Surrogate-model predictions

compound  method  work of separation [J/m²]
cubic CdS(110) grown on cubic BeS(110)  estimated r2SCAN+rVV10  0.4
cubic Co2MnGa(110) grown on cubic CoGa(110)  estimated r2SCAN+rVV10  4.39
orthorhombic YSi(001) grown on hexagonal Sc5Ge3(0001)  estimated r2SCAN+rVV10  2.05
orthorhombic Ir2Si(100) grown on tetragonal MnAl(001)  estimated r2SCAN+rVV10  4.72